Estimated by a model fitted to DFT

Compound  Functional  Remark  Work of separation [J m⁻²]
tetragonal TiAlN2 (001) [rock salt (100)]/pyrochlore Ca2Ta2O7 (100)  ML-estimated r2SCAN+rVV10  this method failed a lab check: work of separation  1.09
cubic RhSi (111)/trigonal La2O3 (0001)  ML-estimated r2SCAN+rVV10  this method failed a lab check: work of separation  1.73